Estimated by a model fitted to DFT

{"compound": "Pm-3m VTc(110) on Pnma Cr3C2(101)", "method": "surrogate r²SCAN+rVV10", "work of separation (WoS) [J/m²]": 5}
{"compound": "PbCl2(001) [Pnma]/MgTe(10-10) [P63mc]", "method": "surrogate r²SCAN+rVV10", "work of separation (WoS) [J/m²]": 0.71}
{"compound": "CaTiO3(001) [Pnma]/Ba2TiO4(10-1) [P21/c]", "method": "surrogate r²SCAN+rVV10", "work of separation (WoS) [J/m²]": 1.21}
{"compound": "W(110) on a rock salt-structured VC(110) substrate", "method": "surrogate r²SCAN+rVV10", "remark": "this method has passed no lab check, and failed one on pairs that react", "interfacial cleavage energy [J/m²]": 5.71}
{"compound": "Ga2O3(01-12) [R-3c]/Rb2PtC2(10-10) [P-3m1]", "method": "surrogate r²SCAN+rVV10", "work of separation (WoS) [J/m²]": 0.56}